Machine-learning estimates, not calculations

hexagonal cadmium(0001) grown on hexagonal Nb₂AlC(0001); ML-r2SCAN+rVV10; interfacial work of separation 3.36 J/m²
pyrite-type palladium diarsenide (110) grown on orthorhombic barium magnesium fluoride (010); ML-r2SCAN+rVV10 (remark: this method failed a lab check: work of separation); interfacial work of separation 0.4 J/m²
tetragonal tungsten monoboride (001) grown on hexagonal dysprosium(101̄0); ML-r2SCAN+rVV10; interfacial work of separation 3.65 J/m²
tetragonal tantalum phosphide (001) grown on hexagonal copper(II) sulfide (0001); ML-r2SCAN+rVV10; interfacial work of separation 3.68 J/m²
L21 Co₂FeSi(110) grown on hexagonal zinc oxide (112̄0); ML-r2SCAN+rVV10 (remark: this method failed a lab check: work of separation); interfacial work of separation 2.23 J/m²
Pm-3n V3Sb(100) on Fm-3m Rb2PbCl6(110); ML-r2SCAN+rVV10 (remark: this method failed a lab check: work of separation); interfacial work of separation 1.84 J/m²
monoclinic Nb₂Se(001) grown on tetragonal potassium tetrafluoroaluminate (001); ML-r2SCAN+rVV10 (remark: this method failed a lab check: work of separation); interfacial work of separation 0.17 J/m²
monoclinic tantalum triselenide (001) grown on fluorite thorium dioxide (111); ML-r2SCAN+rVV10 (remark: this method failed a lab check: work of separation); interfacial work of separation 0.54 J/m²
tetragonal rubidium azide (001) grown on tetragonal barium peroxide (001); ML-r2SCAN+rVV10; interfacial work of separation 0.36 J/m²
P6/mmm YB2(11-20) on I-4 Ni3P(101); ML-r2SCAN+rVV10; interfacial work of separation 3.45 J/m²
P-6m2 MoP(10-10) on Pbam Ti9Se2(010); ML-r2SCAN+rVV10; interfacial work of separation 2.62 J/m²
Fd-3m LiGa(110) on I-42d CuAlTe2(001); ML-r2SCAN+rVV10 (remark: this method failed a lab check: work of separation); interfacial work of separation 0.93 J/m²
trigonal Co₂AlSi₂(112̄0) grown on perovskite calcium stannate (100); ML-r2SCAN+rVV10 (remark: this method failed a lab check: work of separation); interfacial work of separation 1.75 J/m²
rhombohedral B₁₃C₂(011̄2) grown on monoclinic InGa₃N₄(010) [wurtzite (11-20)]; ML-r2SCAN+rVV10 (remark: this method failed a lab check: work of separation); interfacial work of separation 3.62 J/m²
monoclinic bismuth disulfide (110) grown on rock-salt magnesium oxide (100); ML-r2SCAN+rVV10; interfacial work of separation 0.39 J/m²
fcc palladium(100) grown on fcc gold(100); ML-r2SCAN+rVV10; interfacial work of separation 3.23 J/m²